Calculated results with some random noise added

hexagonal GaN, 1NN complex of F at an interstitial site with substitutional Sn on the Ga site by approximate HSE06 (remark: F_i can rearrange into a lower defect) => pair binding energy for a Fermi level at the valence band's top -0.56 eV
monoclinic HfO2, complex of the Ti_Hf substitutional defect and one Si atom in place of a host Hf atom at nearest-neighbour separation by approximate HSE06 => +1/0 thermodynamic level (from VBM) 1.32 eV
4H-CSi, defect pair of a vanadium atom occupying a silicon lattice site and an aluminum atom occupying a silicon lattice site by approximate HSE06 => transition level above valence band (0/-1) 1.37 eV
ZrSiO4 (I41/amd), first-neighbour pair formed by the P_Si substitutional defect and a single Zr vacancy by approximate HSE06 (remark: the host may rearrange around P_Si–v_Zr(+2); a lower state of P_Si–v_Zr(+2) may be missing; P_Si–v_Zr can rearrange into a lower defect; the host may rearrange around v_Zr(+1); a lower state of v_Zr(+1) may be missing) => association energy for P_Si(+1) + v_Zr(+1) → P_Si–v_Zr(+2) 0.67 eV
α-quartz SiO2 (P3221), complex of a Zr atom occupying a Si site and a Cu atom at an interstitial site by approximate HSE06 (remark: the host may rearrange around Zr_Si–Cu_i(-1); the host may rearrange around Cu_i(-1)) => pair binding energy at total charge -1 1.08 eV
Al2O3, diffusing Na interstitials carrying total charge +1, θ-phase by approximate HSE06 => kinetic barrier to long-range diffusion (along [0 1 0]) 0.43 eV
bulk hexagonal BN, interstitial H beside a missing N atom by approximate HSE06 => neutral binding energy 3.66 eV
rutile SnO2, Zn_Sn-H_i pair by approximate HSE06 (remark: the host may rearrange around Zn_Sn–H_i(+1)) => complex binding energy, Zn_Sn(0) + H_i(+1) → Zn_Sn–H_i(+1) 1.5 eV